Properties predicted by machine learning (not first-principles results):

ML-r2SCAN run on a-Hf0.55Zr0.31Al0.14O1.13N0.53 (remark: a learned potential made the glass) finished: static relative permittivity = 22.9
ML-r2SCAN run on Bi2Ti5Sn17O48 (C2) finished: high-frequency dielectric constant = 5.06